Learned estimates of DFT results for known or invented materials

Compound  Functional  Remark  Electron barrier from the first layer into the second [eV]
interface of lanthanum gallate with zinc zirconate, strained to KTaO3 (001)  an ML model of a dielectric-dependent hybrid + SOC  this method failed a lab check  -0.12